Values estimated by a neural network for real and hypothetical materials

ML-r2SCAN run on monoclinic SrBi₂Ga₂O₇ (#5), at 300 K finished: median mean free path Λ of thermal energy carriers = 15.5 nm
ML-r2SCAN+rVV10 run on MgCd2HgSe4 (I-4), at 300 K finished: median mean free path Λ of thermal energy carriers = 25.6 nm